Estimates, from a fitted model

# ML-estimated fundamental gap [eV]; ML-estimated formation energy [eV/atom]
VLa(SeO4)2 2.8 -2.02
Zn0.81Mn0.19Ga2Se4 2.4 -0.80
EuTl2Ga4GeS10 2.6 -0.97
La3In0.25Fe0.75S6 1.5 -2.08
VAg2I2.7Br0.3O11 2.5 -0.66
ClBr 2.5 -0.12
LaLi0.99Na0.01S2 3.1 -2.12
SrCoNO [Cmcm] 0.64 -1.38
Fe0.99Cs0.01O 1.5 -1.42
Sn3RuBr15 2.0 -0.68
orthorhombic Li5ReP4 [Pmmn] 1.3 -0.61
TbAl3Sm4O12 6.0 -3.74
Nd12PO20 5.1 -3.68
TlIn5S8 2.0 -0.72
Na2Zn3Se4 2.8 -0.99
Ca4N2F3 3.1 -2.66
MoSeTe 1.1 -0.53
Co0.25Ni0.75Si3P3 1.2 -0.36
orthorhombic Sb0.5Bi0.5SeI [Pnma] 1.4 -0.32
La2CCoO6 2.9 -2.75
Bi0.6Tb0.4PO4 4.2 -2.54
Al0.77Ga0.23P 2.4 -0.73
La5Dy3O12 5.1 -3.80
C0.98N0.02 3.5 0.01
cubic Al0.95In0.05P [F-43m] 2.5 -0.77
Cs4Ge(PTe3)4 1.1 -0.47
VCr2Se3.84S0.16 1.0 -0.81
Si0.92Fe0.08S2 2.8 -0.82
MgSiHgS4 3.1 -0.92
BaGe0.6Si0.4O3 5.3 -2.95
Al0.1In1.9TlS3.5 2.3 -0.70
Sb2S0.9O2.1 2.6 -1.12